Predictions of a model fitted to DFT for materials that may not exist.

Calculations on WIrSi (#62) with ML-r2SCAN, quasi-harmonic to first order yield a direction-averaged linear expansion coefficient αL(300 K) computed with the r2SCAN functional of 6.0 ×10⁻⁶ K⁻¹.
With ML-r2SCAN+rVV10, quasi-harmonic to first order, we obtain for BeSe (#186) a direction-averaged linear expansion coefficient αL(300 K) computed with the r2SCAN functional of 7.4 ×10⁻⁶ K⁻¹.
With ML-r2SCAN, quasi-harmonic to first order, we obtain for H14C14SeSO5 (#2) a direction-averaged linear expansion coefficient αL(300 K) computed with the r2SCAN functional of 22.8 ×10⁻⁶ K⁻¹.
Calculations on BaHg2O3 (Immm) with ML-r2SCAN, quasi-harmonic to first order yield a direction-averaged linear expansion coefficient αL(300 K) computed with the r2SCAN functional of 15.9 ×10⁻⁶ K⁻¹.
Calculations on Sr3MnB2S6O2 (#7) with ML-r2SCAN, quasi-harmonic to first order yield a direction-averaged linear expansion coefficient αL(300 K) computed with the r2SCAN functional of 14.5 ×10⁻⁶ K⁻¹.
Calculations on Ag3PTe2S2 (#31) with ML-r2SCAN+rVV10 yield an orientation-averaged linear expansion coefficient α(300 K) of 12.5 ×10⁻⁶ K⁻¹.
Calculations on KY2Co4Ge4 (#187) with ML-r2SCAN, quasi-harmonic to first order yield a direction-averaged linear expansion coefficient αL(300 K) computed with the r2SCAN functional of 14.2 ×10⁻⁶ K⁻¹.
With ML-r2SCAN+rVV10, quasi-harmonic to first order, we obtain for CuScCr4S8 (#76) a direction-averaged linear expansion coefficient αL(300 K) computed with the r2SCAN functional of 7.8 ×10⁻⁶ K⁻¹.
Calculations on PdMnFeS4 (#74) with ML-r2SCAN, quasi-harmonic to first order yield a direction-averaged linear expansion coefficient αL(300 K) computed with the r2SCAN functional of 10.6 ×10⁻⁶ K⁻¹.
With ML-DFT (r2SCAN), we obtain for Ca3Nd2Mo4IrO20 (#162) an orientation-averaged linear expansion coefficient α(300 K) of 8.2 ×10⁻⁶ K⁻¹.
With ML-DFT (r2SCAN), we obtain for bcc Cr an orientation-averaged linear expansion coefficient α(300 K) of 11.1 ×10⁻⁶ K⁻¹.
Calculations on CuAg2 (#143) with ML-DFT (r2SCAN) yield an orientation-averaged linear expansion coefficient α(300 K) of 20.4 ×10⁻⁶ K⁻¹.
With ML-DFT (r2SCAN), we obtain for ordered GaP0.125As0.875 (#21) an orientation-averaged linear expansion coefficient α(300 K) of 6.4 ×10⁻⁶ K⁻¹.
With ML-r2SCAN, quasi-harmonic to first order, we obtain for Ba8BeSn7O16 (P1) a direction-averaged linear expansion coefficient αL(300 K) computed with the r2SCAN functional of 12.3 ×10⁻⁶ K⁻¹.
With ML-r2SCAN, quasi-harmonic to first order, we obtain for YSnN2 (#194) a direction-averaged linear expansion coefficient αL(300 K) computed with the r2SCAN functional of 8.5 ×10⁻⁶ K⁻¹.
With ML-r2SCAN, quasi-harmonic to first order, we obtain for CuMg8Zn6AlSe16 (I-42m) a direction-averaged linear expansion coefficient αL(300 K) computed with the r2SCAN functional of 7.0 ×10⁻⁶ K⁻¹.
Calculations on NiSbSi (P-4m2) with ML-DFT (r2SCAN) yield an orientation-averaged linear expansion coefficient α(300 K) of 10.6 ×10⁻⁶ K⁻¹.
With ML-r2SCAN+rVV10, quasi-harmonic to first order, we obtain for TlSCl (#14) a direction-averaged linear expansion coefficient αL(300 K) computed with the r2SCAN functional of 31.1 ×10⁻⁶ K⁻¹.
With ML-r2SCAN+rVV10, quasi-harmonic to first order, we obtain for Cs4In2GaTe4PSe4 (Pm) a direction-averaged linear expansion coefficient αL(300 K) computed with the r2SCAN functional of 23.9 ×10⁻⁶ K⁻¹.
Calculations on Bi2MgCo2O8 (#12) with ML-r2SCAN, quasi-harmonic to first order yield a direction-averaged linear expansion coefficient αL(300 K) computed with the r2SCAN functional of 7.1 ×10⁻⁶ K⁻¹.
Calculations on Zn3V2O8 (Cmce) with ML-DFT (r2SCAN) yield an orientation-averaged linear expansion coefficient α(300 K) of 9.9 ×10⁻⁶ K⁻¹.
With ML-r2SCAN, quasi-harmonic to first order, we obtain for DySnO3Cl (C2/m) a direction-averaged linear expansion coefficient αL(300 K) computed with the r2SCAN functional of 6.9 ×10⁻⁶ K⁻¹.
Calculations on Zr2Cu (#139) with ML-DFT (r2SCAN) yield an orientation-averaged linear expansion coefficient α(300 K) of 8.8 ×10⁻⁶ K⁻¹.
With ML-DFT (r2SCAN), we obtain for W2C (#60) an orientation-averaged linear expansion coefficient α(300 K) of 5.1 ×10⁻⁶ K⁻¹.
With ML-r2SCAN, quasi-harmonic to first order, we obtain for NiSbAsPt (C2/m) a direction-averaged linear expansion coefficient αL(300 K) computed with the r2SCAN functional of 11.1 ×10⁻⁶ K⁻¹.
With ML-DFT (r2SCAN), we obtain for K2Al2Sb2O9 (#165) an orientation-averaged linear expansion coefficient α(300 K) of 8.7 ×10⁻⁶ K⁻¹.
Calculations on Ag2In (#194) with ML-DFT (r2SCAN) yield an orientation-averaged linear expansion coefficient α(300 K) of 23.8 ×10⁻⁶ K⁻¹.
With ML-DFT (r2SCAN), we obtain for ThTi7FeN4 (R-3m) an orientation-averaged linear expansion coefficient α(300 K) of 6.9 ×10⁻⁶ K⁻¹.
With ML-r2SCAN, quasi-harmonic to first order, we obtain for Sc3TaRu8In4 (#2) a direction-averaged linear expansion coefficient αL(300 K) computed with the r2SCAN functional of 8.4 ×10⁻⁶ K⁻¹.
With ML-r2SCAN+U, we obtain for BaFe2O4 (Pmmn) an orientation-averaged linear expansion coefficient α(300 K) of 9.8 ×10⁻⁶ K⁻¹.
Calculations on Zr5SnSb3 (#193) with ML-DFT (r2SCAN) yield an orientation-averaged linear expansion coefficient α(300 K) of 9.9 ×10⁻⁶ K⁻¹.
With ML-r2SCAN, quasi-harmonic to first order, we obtain for SrYScSe4 (#62) a direction-averaged linear expansion coefficient αL(300 K) computed with the r2SCAN functional of 12.7 ×10⁻⁶ K⁻¹.